# Machine-learning estimates for known or invented materials (not simulated directly)

Within ML-r2SCAN+rVV10, the Ag–Ga exchange defect in Ag$_3$Ga$_3$Te$_4$Se$_2$ in No. 5 (charge: 0) is found to have an energy to exchange two nearby atoms of 1.08 eV.